The numbers that follow are not calculations or measurements: all are machine-learned estimates of what the specified method would give. Some random noise has been added.

The value we adopt for the ML-HSE06 neutral-interstitial binding energy of a vacancy whose nearest neighbours include one N in silicon after capturing a single Fe interstitial is about 3.1 eV.
Estimated defect-pair binding energy for the In_Ge substitutional defect and a vacant Ge site side by side in SiGe (F-43m) (remark: all defects neutral) (ML-HSE06): 1.6 eV.
The short answer is that the ML-HSE06 binding energy (drop in energy from two distant neutral defects to one neutral pair) for Na substituting for Ge adjacent to an interstitial Nb atom in Ge (Fd-3m) is 2.8 eV.
The short answer is that the ML-HSE06 defect-pair binding energy (all species neutral, positive for attraction) for Pd at a site normally held by Ge directly beside one Hf atom in place of a host Si atom in SiGe (F-43m) is about 1.3 eV.
The ML-HSE06 cluster binding energy (isolated neutral vacancy and dopants minus the neutral cluster) for a vacancy with three Al and one Sb on neighbouring lattice sites in Ge (Fd-3m) is 2.8 eV.
For the complex formed when a single Ni interstitial joins a cluster of one Se substituted next to a vacancy in Ge (Fd-3m), the interstitial binding energy (relative to the existing neutral cluster and a distant neutral interstitial, positive if bound) at the ML-HSE06 level of theory is 2.93 eV.
Note on silicon containing interstitial C attached to the Te4V cluster: incremental binding energy (separate cluster and interstitial minus the combined complex, all neutral) with ML-HSE06 is 0.8 eV.
System: a vacant site bordered by one Be and two Te in substitutional positions in Ge (Fd-3m); functional: ML-HSE06; total binding energy (energy released on assembling the neutral cluster from isolated neutral defects): about 5.2 eV.
Note that the ML-HSE06 total complex binding energy (summed formation energies of the neutral constituents minus that of the neutral cluster) for a vacancy decorated with two Ga and one As on adjacent substitutional sites in germanium is about 2.8 eV.
ML-HSE06 predicts the binding energy (separated minus paired, all defects neutral) for interstitial Mn and Re occupying one Si site side by side in SiGe to be 1.62 eV.
Estimated defect binding energy (pair and separate parts all uncharged, positive means bound) for a single Hf atom replacing Ge paired with Be occupying one Ge site at nearest-neighbour distance in Ge (ML-HSE06): 0.56 eV.
The table lists the ML-HSE06 neutral-state binding energy for a pair of adjacent defects in Ge (Fd-3m) comprising Mo on the Ge sublattice and a single Ru atom replacing Ge as 1.4 eV.
Next is the nearest-neighbour configuration of In at a site normally held by Ge and a single Bi atom replacing Ge in germanium, where ML-HSE06 puts the neutral complex binding energy at 1.17 eV.
In ML-HSE06, the capture energy (drop in energy on adding one neutral interstitial to the neutral cluster) associated with an interstitial Au atom trapped by a complex of one vacancy and four P on adjoining lattice sites in germanium is about 3.86 eV.
